Machine-learning estimates, not calculations

Compound; Functional; Work of separation [J/m²]
Pm-3m ScRh3(110) on P-421c Pd4Se(110); ML-predicted r2SCAN+rVV10; 4.23